Estimated by a model fitted to DFT

According to estimated r2SCAN, N(i) carrying total charge +3 in rhombohedral YOF has an activation energy for migration of 1.16 eV. At the estimated HSE06 level, mobile interstitial Ge with charge -2 in orthorhombic YF3 shows an energy barrier for diffusion (excluding formation) of 0.96 eV. According to ML-estimated r2SCAN, migration of interstitial carbon in ZrO2 (space group P42/nmc) (tetragonal, charge +4) has an energy barrier for diffusion (excluding formation) of 1.45 eV. At the ML-estimated r2SCAN level, the +2 state of the Te_O–V_O complex in HfO2 (space group P21/c) (monoclinic) shows a diffusion barrier of 2.96 eV. At the ML-estimated r2SCAN level, Ta_Al + V_Al complex in the -3 charge state in Al2O3 (space group R-3c) (corundum) shows a migration barrier of 2.79 eV. At the surrogate r2SCAN level, W hopping via vacancies in SiC (space group P63mc) (4H, on Si's site, paired with a vacancy of Si, charge +1) shows an activation energy for migration of 5.39 eV. According to surrogate r2SCAN, Be_Zn bound to a nearest-neighbour Zn vacancy with charge -2 in ZnS (space group F-43m) (zinc-blende) has a migration barrier of 1.6 eV. According to ML-estimated r2SCAN, Cu_Ag–V_Ag pair in Ag (space group Fm-3m) (fcc) has a migration barrier of 0.63 eV. At the ML-estimated r2SCAN level, the interstitial Sb atom in the +3 charge state in Ge (space group Fd-3m) (diamond-cubic) shows a diffusion barrier of 1.4 eV. According to ML-predicted r2SCAN, As on Mo moving with a neighbouring V_Mo in Mo (space group Im-3m) (bcc) has a migration enthalpy of 1.56 eV. According to ML-estimated HSE06, Re_Zn–V_Zn pair, q = +1 in ZnTe (space group F-43m) (zinc-blende) has a migration enthalpy of 1.9 eV. According to ML-predicted r2SCAN, Se substituting O and migrating via a O vacancy [+2] in bixbyite Sc2O3 has a long-range migration barrier of 2.19 eV. At the ML-estimated r2SCAN level, Sn_C bound to a nearest-neighbour C vacancy in rock-salt TiC shows a hopping barrier for long-range diffusion of 5.57 eV. At the ML-predicted HSE06 level, Cr_i with charge 0 in Cu2O (cuprite) shows a migration energy of 0.7 eV. At the ML-predicted r2SCAN level, Cd(Cu) diffusing via V(Cu) in Cu (space group Fm-3m) (fcc) shows a migration barrier of 0.83 eV. At the surrogate r2SCAN level, Mn migration by the interstitial mechanism in LaAlO3 (space group R-3c) (rhombohedral, charge 0) shows a rate-limiting migration barrier of 1.58 eV.